Surrogate-model predictions

Formula & Functional & Interface separation energy [J/m2] \\
\hline
film of cubic KTaO3(110) on orthorhombic SiSe2(010) & ML-predicted r2SCAN+rVV10 & 0.3 \\